Predictions of a model fitted to DFT for materials that may not exist

Compound & Space group & Case & Method & Remark & Result \\
\hline
Al4Pb3O12 & C2/c & - & ML-HSE06 with spin-orbit coupling where it matters, over all directions & - & CBM effective mass 0.35 m₀ \\
β-Al$_{1.25}$In$_{0.25}$Ga$_{0.5}$O$_{3}$/β-Al$_{0.75}$In$_{0.5}$Ga$_{0.75}$O$_{3}$ heterojunction, coherently strained to ($\bar{2}$01)-oriented β-Al$_{0.75}$Ga$_{1.25}$O$_{3}$ & - & - & an ML model of a dielectric-dependent hybrid with spin–orbit coupling & this method failed a lab check & valence band offset of β-Al$_{1.25}$In$_{0.25}$Ga$_{0.5}$O$_{3}$ with respect to β-Al$_{0.75}$In$_{0.5}$Ga$_{0.75}$O$_{3}$ -0.44 eV \\
Hg$_{0.625}$Zn$_{0.375}$Se$_{0.0625}$Te$_{0.9375}$/CdS$_{1-x}$Te$_{x}$ (x = 0.75) heterojunction, coherently strained to (110)-oriented CdTe & - & - & ML-HSE06 with spin–orbit coupling & this method failed a lab check & valence band offset of Hg$_{0.625}$Zn$_{0.375}$Se$_{0.0625}$Te$_{0.9375}$ with respect to CdS$_{0.25}$Te$_{0.75}$ 0.41 eV \\
SiSb4CS10 & P1 & (-112) surface & ML-r2SCAN & - & E$_{vac}$ − E$_{VBM}$ 5.82 eV \\
In$_{0.75}$Al$_{0.25}$As$_{0.625}$Sb$_{0.375}$/MgS$_{1-x}$Te$_{x}$ (x = 0.5625) heterojunction, coherently strained to (001)-oriented GaSb & - & - & ML-HSE06 with spin–orbit coupling & this method failed a lab check & conduction band offset of MgS$_{0.4375}$Te$_{0.5625}$ with respect to In$_{0.75}$Al$_{0.25}$As$_{0.625}$Sb$_{0.375}$ 1.08 eV \\
Y$_{2}$Zn$_{2}$S$_{5}$ & P3m1, trigonal & - & ML-r2SCAN & - & CBM effective mass 0.58 m₀ \\
Ta2Fe3Zr & P63/mmc & (0001) surface & ML-r2SCAN & - & work function Φ 3.62 eV \\
Rb$_{2}$CsScBi$_{2}$ & Ibam, orthorhombic & - & ML-r2SCAN+rVV10 & - & predicted bandgap 1.01 eV \\
wurtzite-derived Mg$_{2}$PN$_{3}$ & - & N-site O & ML-r2SCAN with HSE06 band edges & further charges may be stable & donor level (0/+) above E$_{v}$ 3.74 eV \\
ZnFe$_{2}$O$_{5}$ & Pbam, orthorhombic & - & ML-HSE06 & - & predicted bandgap 1.71 eV \\
Ti$_{7}$VO$_{16}$ & Immm, orthorhombic & - & ML-r2SCAN and HSE06 & - & total (electronic + ionic) dielectric constant 178 \\
Y$_{2}$AlCrO$_{6}$ & P2$_{1}$/c, monoclinic & Cr diffusing interstitially, ion charge: 3, path: the easiest & ML-HSE06 on a learned potential's paths & - & E$_{mig}$ 1.57 eV \\
Ca$_{5}$B$_{2}$In & I4/mcm, tetragonal & - & ML-r2SCAN & - & bare plasma frequency ω$_{pl}$ 2.17 eV \\
trigonal Mg$_{4}$Ta$_{2}$O$_{9}$ (0001)/rhombohedral Sr$_{2}$NBr (0001) interface, lattice match 3 & - & - & ML-r2SCAN+rVV10 & this method failed a lab check & work of separation per unit area 0.32 J m-2 \\
Pd5InSi & P4/mmm & (001) surface & an ML model of the study of adsorption in HSE06+D4 (starting from r2SCAN's structures) & - & energy of adsorption of oxygen from D4-corrected HSE06 1.06 eV \\
Cr3Ga on Si(110) & - & - & ML-r2SCAN & - & interface energy 1.08 J m-2 \\
AlAs (001)/LaSe interface & - & - & ML-r2SCAN with HSE06 band edges & this method failed a lab check & Schottky barrier to the conduction band 1.05 eV \\
Hg$_{x}$Mg$_{1-x}$S (x = 0.6875)/CdS$_{1-x}$Se$_{x}$ (x = 0.875) heterojunction, coherently strained to (001)-oriented InP & - & - & ML-HSE06 with spin–orbit coupling & this method failed a lab check & valence band offset of Hg$_{0.6875}$Mg$_{0.3125}$S with respect to CdS$_{0.125}$Se$_{0.875}$ -0.28 eV \\
BaLaO(BO$_{3}$) & Pnma, orthorhombic & Ba and La on each other's sites, charge: 0 & ML-r2SCAN & - & antisite pair formation energy (nearby sites) 1.20 eV \\
In$_{3}$S$_{4}$ & R$\bar{3}$m, rhombohedral & - & ML-PBEsol with spin–orbit coupling & - & electrical resistivity at 300 K 64 μΩ cm \\
Ba$_{6}$Mo$_{3}$O$_{13}$ & P$\bar{3}$, trigonal & O-site F, in the growth that favours it most & ML-r2SCAN with HSE06 band edges & further charges may be stable & energy of defect formation with the Fermi level at the gap centre 0.63 eV \\
Be$_{3}$V in contact with SiO$_{2}$ & - & - & ML-r2SCAN & a learned potential made the glass & work of separation with slabs frozen at the interface geometry 2.00 J m-2 \\
C10H5F5Fe & P21/m & (10-1) surface, from the bulk band edges & ML-HSE06 & - & E$_{vac}$ − E$_{VBM}$ 6.40 eV \\
1L-PtTe$_{2}$ supported on Pb (110) & - & - & ML-r2SCAN+rVV10 with HSE06 band edges & this method failed a lab check & Schottky barrier to the conduction band 0.63 eV \\